Machine-learning estimates, not calculations

Q: What does ML-estimated DFT-HSE06 give for the Fe-F pair (Fe_Hf–F_O) in baddeleyite-type HfO2?
A: The E_bind (positive if bound) for neutral pair from neutral constituents is 4.89 eV.

Q: What does ML-DFT-HSE06 give for the S-Al pair (S_Te–Al_Cd) in zinc-blende CdTe?
A: The E_bind (positive if bound) for neutral pair from neutral constituents is 0.04 eV.

Q: What does estimated DFT-HSE06 give for C on La's site next to interstitial Fe in hexagonal La2O3 in P-3m1?
A: The E_bind (positive if bound) for (C_La–Fe_i)⁵⁻ from C_La⁵⁻ + Fe_i⁰ is 1.82 eV.

Task: estimate the ML-DFT-HSE06 result for the Na-P pair (Na_i–P_N) in h-BN in No. 194.
Answer: E_bind (positive if bound) for neutral pair from neutral constituents 0.8 eV